Properties predicted by machine learning for known or invented materials:

With ML-r2SCAN+rVV10 with HSE06 band edges, we obtain for Sn(Bi) in monoclinic Bi2Te2Se (space group C2/c) (growth conditions giving the lowest defect formation energy) (remark: further charges may be stable) a formation energy for E_F in the middle of the band gap of 0.48 eV.

With ML-HSEsol, we obtain for trigonal LiYMg2Cd4Te8 (space group P-3m1) an estimated E_g of 1.97 eV.

With ML-r2SCAN+rVV10, we obtain for the Ni_Ti–Ti_Ni double antisite in monoclinic Ni2TiS3 (space group P2_1/m) (charge: 0) a defect formation energy E_form of a closely spaced antisite pair of 1.41 eV.

Calculations on dilute B(P) in orthorhombic P (space group Cmce) with ML-r2SCAN+rVV10 yield an E_sol relative to the pure solute element of 0.88 eV.

Calculations on tetragonal Li5Pt2H9 (space group I4/mcm) with ML-r2SCAN+rVV10 yield a κ_L (avg., isotopically pure, 300 K, r2SCAN-BTE) of 1.97 W/mK.

Calculations on orthorhombic Zr2VInO (space group Pmm2) with ML-r²SCAN yield a B_0 of 126 GPa.

Calculations on Sr2Rh7GaP3 (space group I-4m2) with ML-r²SCAN yield a modulus of elasticity in shear of 62 GPa.

With ML-HSE, we obtain for orthorhombic PbMg2GeN4 (space group Pmn2_1) an estimated E_g of 1.92 eV.